Machine-learning estimates, not calculations

{"formula": "cubic perovskite-structured KTaO3(110) with a Fe(110) overlayer", "xc": "ML-predicted r2SCAN+rVV10", "remark": "this method failed a lab check: a work of adhesion's change between two substrates", "work of separation [J/m²]": 1.24}
{"formula": "CuAu-I-type MnPt(001) grown on rhombohedral PdCoO2(01-15)", "xc": "ML-predicted r2SCAN+rVV10", "work of separation [J/m²]": 3.62}
{"formula": "cubic Ir(111) grown on fcc Cu(110)", "xc": "ML-predicted r2SCAN+rVV10", "work of separation [J/m²]": 3.87}
{"formula": "Fm-3m LaH2(111) on I-42d CdGeAs2(110)", "xc": "ML-predicted r2SCAN+rVV10", "remark": "this method failed a lab check: work of separation", "work of separation [J/m²]": 1.67}
{"formula": "I4/mmm Ba4As2O(110) on Immm CsO(010)", "xc": "ML-predicted r2SCAN+rVV10", "work of separation [J/m²]": 0.47}
{"formula": "body-centered cubic W(110) grown on rhombohedral B6As(01-12)", "xc": "ML-predicted r2SCAN+rVV10", "remark": "this method failed a lab check: work of separation", "work of separation [J/m²]": 3.93}
{"formula": "cubic CaO(100) grown on trirutile ZnSb2O6(100)", "xc": "ML-predicted r2SCAN+rVV10", "work of separation [J/m²]": 0.72}
{"formula": "Cu3Au-type VIr3(111) grown on monoclinic Ta2O5(110)", "xc": "ML-predicted r2SCAN+rVV10", "remark": "this method failed a lab check: work of separation", "work of separation [J/m²]": 1.51}
{"formula": "orthorhombic HfSi(210) grown on orthorhombic Sr2Sn(100)", "xc": "ML-predicted r2SCAN+rVV10", "remark": "this method failed a lab check: work of separation", "work of separation [J/m²]": 1.21}
{"formula": "body-centered cubic K(110) grown on tetragonal PdHg(110)", "xc": "ML-predicted r2SCAN+rVV10", "work of separation [J/m²]": 1.08}
{"formula": "P63/mmc Hf(10-10) on Im-3m W(110)", "xc": "ML-predicted r2SCAN+rVV10", "work of separation [J/m²]": 5.17}
{"formula": "TaN(10-10) (P-62m) grown on D03 LaMg3(110)", "xc": "ML-predicted r2SCAN+rVV10", "work of separation [J/m²]": 3.22}
{"formula": "cubic PtSn2(111) grown on hexagonal Zn(0001)", "xc": "ML-predicted r2SCAN+rVV10", "work of separation [J/m²]": 1.12}
{"formula": "cubic LaPt2(110) grown on orthorhombic Ru5Si3(110)", "xc": "ML-predicted r2SCAN+rVV10", "work of separation [J/m²]": 3.72}
{"formula": "orthorhombic Pt2Ge3(100) grown on trigonal Ta2C(0001)", "xc": "ML-predicted r2SCAN+rVV10", "work of separation [J/m²]": 3.98}
{"formula": "baryte-structured BaSO4(100) with an Ir(111) overlayer", "xc": "ML-predicted r2SCAN+rVV10", "remark": "this method failed a lab check: a work of adhesion's change between two substrates", "work of separation [J/m²]": 0.57}